Machine-learning estimates, not calculations

monoclinic HfO2, Al on Hf's site next to a vacancy of Hf
functional: surrogate HSE06
remark: shallow levels aren't counted
depth of the -3/-5 level below the CBM: 3.23 eV